ML-r²SCAN predicts that a Mo3Ge/InAlAs2(001) stack has an interfacial energy σ of 1.4 J/m2.